crystal	symmetry	system	method	remark	result
film of Sb(0001) on corundum-structured Al2O3(01−12)	-	-	ML-r2SCAN+rVV10	this method failed a lab check	work of separation 0.4 J/m²
YV5O14	C2/c	F on O's site	ML-HSE06 hybrid DFT	further charges may be stable	transition level above valence band (+1/0) 2.5 eV